Surrogate-model predictions

4H-SiC (space group P63mc), C on Si's site next to interstitial Fe / ML-predicted HSE06 (remark: shallow levels aren't counted) / transition level below conduction band (+2/+1): 2.2 eV
monoclinic ZrO2 (space group P21/c), Si on O's site next to W on Zr's site / surrogate HSE06 (remark: shallow levels aren't counted) / transition level below conduction band (-2/-3): 0.13 eV
Si, Mn interstitial paired with a vanadium interstitial / estimated HSE06 (remark: shallow levels aren't counted) / transition level below conduction band (+2/+1): 0.65 eV
AlAs, Ni interstitial paired with an O interstitial / ML-HSE06 (remark: shallow levels aren't counted) / transition level below conduction band (+2/+1): 1.86 eV
polar orthorhombic HfO2 (space group Pca2_1), Ti dopant on a Hf site paired with a W dopant on a Hf site / ML-estimated HSE06 (remark: shallow levels aren't counted) / transition level below conduction band (+1/0): 2.59 eV